Machine-learning estimates, not calculations

compound & functional & remark & ideal work of separation [J/m^2] \\
\hline
Pm-3n Nb3Sn(100) on Fd-3m MgSc2S4(100) & ML-predicted r2SCAN+rVV10 & this method failed a lab check: work of separation & 2.26 \\
ScAl$_{3}$C$_{3}$ (0001) [P6$_{3}$/mmc] covered by germanium (111) [Fd-3m] & ML-predicted r2SCAN+rVV10 & - & 1.77 \\
gallium oxide (100) [C2/m] covered by trinickel diselenide (10-11) [R32] & ML-predicted r2SCAN+rVV10 & this method failed a lab check: work of separation & 0.63 \\
strontium nitride iodide (0001) [R-3m] covered by TlErS$_{2}$ (0001) [R-3m] & ML-predicted r2SCAN+rVV10 & - & 0.27 \\
P63/mmc Pm(0001) on P6222 NbSi2(0001) & ML-predicted r2SCAN+rVV10 & - & 3.13 \\
ThNi$_{2}$ (10-10) [P6/mmm] covered by Pd$_{4}$Se (001) [P-42$_{1}$c] & ML-predicted r2SCAN+rVV10 & - & 3.99 \\
CaMg$_{2}$As$_{2}$ (0001) [P-3m1] covered by ferric oxide (0001) [R-3c] & ML-predicted r2SCAN+rVV10 & - & 1.88 \\
Ca$_{3}$VN$_{3}$ (010) [Cmcm] covered by tantalum dioxide (100) [P4$_{2}$/mnm] & ML-predicted r2SCAN+rVV10 & this method failed a lab check: work of separation & 1.12 \\